Neural-network predictions for materials that may not exist (not calculations).

| crystal | space group | case | functional | remark | (-1/0) defect level above the top of the valence band [eV] |
|---|---|---|---|---|---|
| GeSe2 (germanium diselenide) | Fdd2 | Bi substitutional on Ge | ML-HSE06 hybrid DFT | further charges may be stable | 1.24 |
| Ca2Nb2S7 (calcium niobium sulfide) | C2/m | W substitutional on Nb | ML-r2SCAN with HSE06 band edges | further charges may be stable | 2.33 |
| ZnSb2O6 | P42/mnm | Rh on O's site | ML-HSE06 hybrid DFT | further charges may be stable | 2.79 |
| Na3AgO2 (sodium silver oxide) | Ibam | H interstitial | ML-HSE06 hybrid DFT | further charges may be stable | 1.93 |
| Mg2YGaO5 (magnesium yttrium gallium oxide) | Ima2 | Mn substitutional on Ga | ML-r2SCAN with HSE06 band edges | further charges may be stable | 3.11 |
| Sr5Al2Sb6 (strontium aluminum antimonide) | Pnma | Ge substitutional on Sb | ML-HSE06 hybrid DFT | further charges may be stable | 0.16 |
| GeSiS4 | I-4 | Al on Ge's site | ML-r2SCAN with HSE06 band edges | further charges may be stable | 0.93 |
| Al2Cu2TeSe3 | C2 | Fe substitutional on Al | ML-HSE06 hybrid DFT | further charges may be stable | 0.62 |
| olivine magnesium orthogermanate | - | Ag substitutional on Ge | ML-HSE06 hybrid DFT | further charges may be stable | 2.35 |
| Tl2ThSe3 (thallium thorium selenide) | C2/m | Se on the Th site | ML-HSE06 hybrid DFT | further charges may be stable | 0.63 |
| BaZrN2 | P4/nmm | interstitial N | ML-r2SCAN with HSE06 band edges | further charges may be stable | 1.36 |
| CaSnO3 | R-3 | N on O's site | ML-HSE06 hybrid DFT | further charges may be stable | 2.74 |